Neural-network predictions (not calculations)

Calculations on the Hf4CuSi4/BAs(110) interface with ML-r2SCAN meta-GGA yield an interfacial energy per unit area (γ_int) of 1.00 J m⁻². With ML-HSE06 + spin-orbit coupling, we obtain for In0.1875Ga0.8125N0.875Sb0.125/ZnS1−xTex (x = 0.5625) (substrate: GaAs(001)) (remark: this method failed a lab check) a ΔEc (second layer relative to the first layer) of 0.84 eV. With ML-r2SCAN+U, we obtain for monoclinic C5H6MnN2O6 in P21, No. 4 a hole mass of 20.9 m_e. With ML-r2SCAN+rVV10, we obtain for rhombohedral CsTlF2 in R-3m, No. 166 an effective mass of electrons of 0.57 m_e. With ML-r2SCAN with HSE06 band edges, we obtain for a gadolinium dopant on a magnesium site (Gd_Mg) in trigonal ordered MgSe0.5S0.5 in P3m1, No. 156 (remark: further charges may be stable; 4f levels left out) a (+/0) level relative to the valence band maximum of 3.51 eV. Calculations on monoclinic LaCr4Co3Cu3W3O24 in P2/c, No. 13 with ML-HSE06 hybrid DFT yield an estimated electronic band gap of 2.52 eV. Calculations on tetragonal Na7O2I3 in I4/mmm, No. 139 with ML-r2SCAN meta-GGA yield a formation enthalpy of -1.45 eV atom⁻¹. With ML-RPBE, we obtain for orthorhombic Co2Si (100) in Pnma, No. 62 a Cl adsorption energy (RPBE) of -1.14 eV. With ML-r2SCAN meta-GGA, we obtain for a neutral iron monovacancy (V_Fe) in tetragonal LaPd2Fe2 in P4/mmm, No. 123 (Fe-rich) an E_form of 0.67 eV. Calculations on cubic Be2GeSiBN5 in Pa-3, No. 205 with ML-r2SCAN meta-GGA yield a static k value of 9.8. Calculations on tetragonal ZrSc2WRu4 (112) in P4/mmm, No. 123 with ML-r2SCAN meta-GGA yield a surface energy of 2.41 J m⁻². With ML-r2SCAN+rVV10, we obtain for monolayer HfS2 on Fe(110) a rigid work of separation of 1.65 J m⁻². Calculations on monoclinic La2W2O9 in P21/c, No. 14 with ML-r2SCAN+U yield an estimated electronic band gap of 3.62 eV. With ML-r2SCAN+rVV10 with HSE06 band edges, we obtain for I4/mmm K2MgH4(001) on F-43m GaSb(110) a ΔEv (film relative to the substrate) of -0.83 eV. Calculations on LaxBi1−xScO3 (x = 0.5)/La0.5Bi0.5Al0.25Sc0.75O3 (substrate: BaTiO3(001)) with an ML model of a dielectric-dependent hybrid + spin-orbit coupling (remark: this method failed a lab check) yield a ΔEc (second layer relative to the first layer) of -0.13 eV. With ML-r2SCAN meta-GGA, we obtain for the (10-10) surface of LaPt3Zn2 in P6/mmm a surface energy of 1.52 J m⁻². Calculations on TiAl(001)/BaCu2S2(001) with ML-r2SCAN+rVV10 with HSE06 band edges (remark: this method failed a lab check) yield an electron barrier height of 1.14 eV. Calculations on cubic NbN(100)/Lu2O3(110) with ML-r2SCAN+rVV10 with HSE06 band edges (remark: this method failed a lab check) yield an electron barrier height of 1.55 eV. Calculations on the Pd(111)–1L-Bi2Te3 interface with ML-r2SCAN+rVV10 with HSE06 band edges (remark: this method failed a lab check) yield an electron barrier height of -0.41 eV. Calculations on CaTiO3/KTaxNb1−xO3 (x = 0.25) (substrate: Sr0.5Pb0.5Hf0.5Sn0.5O3(001)) with an ML model of a dielectric-dependent hybrid + spin-orbit coupling (remark: this method failed a lab check) yield a ΔEc (second layer relative to the first layer) of -0.67 eV. With ML-r2SCAN meta-GGA, we obtain for Tb4Ta2Cd4O15 in P42/m a static k value of 25.3. With ML-r2SCAN meta-GGA, we obtain for C in Mo at 600 K a GB segregation free energy of -2.26 eV. Calculations on the TiIr3/H-terminated diamond(001) interface with ML-r2SCAN with HSE06 band edges (remark: this method failed a lab check) yield an electron barrier height of 4.80 eV. Calculations on trigonal Y2O2S in P-3m1, No. 164 with ML-r2SCAN meta-GGA yield an effective mass of electrons of 0.67 m_e.